Estimated by a model fitted to DFT

crystal & symmetry & case & functional & remark & result \\
\hline
ceria (CeO$_2$) & Fm-3m & defect pair of an yttrium dopant on a cerium site and a beryllium interstitial & estimated HSE06 & shallow levels aren't counted & charge-state transition level (+/2+) under the CBM 3.11 eV \\
4H-SiC & - & indium–vacancy pair moving on the silicon sublattice, neutral charge state & ML-estimated HSE06 & - & migration barrier 6.28 eV \\
wurtzite AlN & P6$_3$mc & defect pair of an oxygen dopant on a nitrogen site and a phosphorus dopant on a nitrogen site & ML-HSE06 & shallow levels aren't counted & charge-state transition level (2+/3+) referenced to the VBM 0.1 eV \\
sinoite (Si$_2$N$_2$O) & - & defect pair of an aluminum dopant on a silicon site and a cadmium dopant on a silicon site & estimated HSE06 & - & binding energy (isolated defects minus complex) for Al$_{Si}$[0] + Cd$_{Si}$[+] ⇌ (Al$_{Si}$-Cd$_{Si}$)[+] 0.61 eV \\